Estimated by a model fitted to DFT

surrogate r2SCAN predicts that the +3 state of Sb in interstitial configuration in C (diamond-cubic) has a kinetic barrier to long-range diffusion of 4.75 eV.
estimated r2SCAN gives Mg_Si with a neighbouring V_Si [-2] in SiC (4H) a migration barrier of 3.72 eV.